Surrogate-model predictions for known or invented materials

With ML-r²SCAN+rVV10 with HSE06 band edges, we obtain for ML α-In2Se3 (tetrahedral indium down) on a dicalcium nitride electrode (remark: this method failed a lab check) an n-SBH of 0.28 eV.